1. Ce8 O20 Pt2 Zr1 in C2/m: ML-r²SCAN+U and HSE06 static ε_r 27.2
2. Ca2 P3 Sr2 in C2/m: ML-r2SCAN meta-GGA static ε_r 14.4
3. Ba1 Hg1 S2 in Pnma: ML-r²SCAN and r²SCAN+rVV10 static ε_r 15.0
4. Cd1 Na1 Nb1 O5 Zn1 in R3: ML-r2SCAN meta-GGA static ε_r 16.9